1. InGaO3 (space group R-3), interstitial H: ML-DD-RSH-CAM (remark: further charges may be stable) transition level above valence band (+1/0) 4.57 eV